Calculated results with some random noise added

Q: What does approximate HSE06 give for the S_O-W_Hf complex in baddeleyite-type HfO2 (remark: a level of S_O–W_Hf may be missing)?
A: The defect-pair binding energy for S_O(+2) + W_Hf(+2) → S_O–W_Hf(+4) is -0.9 eV.